Surrogate-model predictions

β-Ga2O3, O_i-Lu_Ga by ML-estimated HSE06 hybrid DFT => binding energy (positive if they attract) (Fermi level at mid-gap) 0.42 eV
Si-I, Ni_i-O_Si by estimated HSE06 hybrid DFT => binding energy (positive if they attract) (O_Si(-1) + Ni_i(0) → O_Si–Ni_i(-1)) 0.99 eV
alpha-quartz SiO2, Re_Si-Na_Si by surrogate HSE06 hybrid DFT => binding energy (positive if they attract) (between neutral defects) 5.53 eV
cubic Y2O3 [Ia-3], C on O's site next to interstitial vanadium (V, which isn't a vacancy) by surrogate HSE06 hybrid DFT => binding energy (positive if they attract) (C_O(-2) + vanadium_i(0) → C_O–vanadium_i(-2)) 0.9 eV
baddeleyite (ZrO2), P_Zr-Na_Zr by estimated HSE06 hybrid DFT => binding energy (positive if they attract) (Na_Zr(-1) + P_Zr(+2) → Na_Zr–P_Zr(+1)) 1.33 eV
w-AlN, N_i-Be_i by ML-predicted HSE06 hybrid DFT => binding energy (positive if they attract) (Be_i(+2) + N_i(0) → Be_i–N_i(+2)) 1 eV
monoclinic HfO2, Sc_Hf-Ag_Hf by ML-estimated HSE06 hybrid DFT => binding energy (positive if they attract) (Ag_Hf(+1) + Sc_Hf(0) → Ag_Hf–Sc_Hf(+1)) 0.67 eV
MgO (magnesium oxide) [Fm-3m], Ti_Mg-Ca_Mg by ML-predicted HSE06 hybrid DFT => binding energy (positive if they attract) (Ca_Mg(0) + Ti_Mg(+2) → Ca_Mg–Ti_Mg(+2)) 0.05 eV
cuprite Cu2O, Co_i-Re_Cu by estimated HSE06 hybrid DFT => binding energy (positive if they attract) (Re_Cu(0) + Co_i(0) → Re_Cu–Co_i(0)) 0.76 eV
alpha-SnO [P4/nmm], Vac_Sn-Li_Sn by estimated HSE06 hybrid DFT => binding energy (positive if they attract) (Fermi level at mid-gap) -0.19 eV
zinc-blende ZnS [F-43m], Ag on Zn's site next to interstitial Cr by estimated HSE06 hybrid DFT => binding energy (positive if they attract) (Fermi level at mid-gap) 0.81 eV
rutile TiO2 [P42/mnm], La_Ti-B_Ti by ML-predicted HSE06 hybrid DFT => binding energy (positive if they attract) (B_Ti(0) + La_Ti(0) → B_Ti–La_Ti(0)) 1.31 eV
antiferrodistortive SrTiO3, Vac_O-B_Ti by surrogate HSE06 hybrid DFT => binding energy (positive if they attract) (between neutral defects) 3.38 eV
diamond-cubic Ge [Fd-3m], Te_Ge-Au_Ge by estimated HSE06 hybrid DFT => binding energy (positive if they attract) (Fermi level at the valence band's top) 0.91 eV
beta-Si3N4, Sc_Si-C_Si by estimated HSE06 hybrid DFT => binding energy (positive if they attract) (C_Si(-1) + Sc_Si(-1) → C_Si–Sc_Si(-2)) 0.34 eV
wurtzite GaN [P63mc], F_i-Vac_N by ML-HSE06 hybrid DFT => binding energy (positive if they attract) (between neutral defects) 4.13 eV